Estimates, from a fitted model

# ML-estimated formation enthalpy [eV/atom]; ML-estimated Debye temperature [K]; ML-estimated total thermal conductivity [W/mK]; ML-estimated bulk modulus [GPa]
Ca3Ga2H16W2O20 = -1.73, 375, 1.40, 54
RbClO2F2 = -1.09, 178, 0.70, 13.0
Pm$\bar{3}$m Ti$_{2}$FeCu = -0.17, 388, 16.5, 137
rubidium tribromide (RbBr$_{3}$) = -1.08, 112, 0.451, 8.1
Sn$_{3}$Ni = -0.19, 248, 31.0, 84
Mo0.31Pt1.69 = -0.15, 268, 18.1, 277
Fe$_{0.61}$Mn$_{1.39}$O$_{2}$ = -1.84, 466, 4.31, 141
Na5NBr2 = -0.95, 259, 1.65, 23.6
C2/m Hg$_{3}$S$_{2}$BrCl = -0.50, 125, 0.361, 25.8
CuPO$_{1.65}$S$_{3.85}$H$_{4}$ = -0.64, 274, 1.44, 21.5
Tm$_{2}$FeSn$_{6}$ = -0.41, 230, 10.9, 73
AuAs = 0.03, 161, 11.1, 63
Nb$_{5}$O$_{6}$ = -2.33, 558, 9.3, 237
Cs$_{3}$Ho$_{2}$Br$_{1.8}$F$_{7.2}$ = -3.50, 191, 1.10, 29.5
CoSi$_{2}$O = -1.06, 583, 20.3, 160
FeGe$_{3}$ = -0.04, 381, 6.9, 114